| Formula | Space group | Functional | Young's modulus [GPa] |
|---|---|---|---|
| CsTa₁₂Ge₃C₆Cl₆ | P6̄2m | ML-r2SCAN | 62 |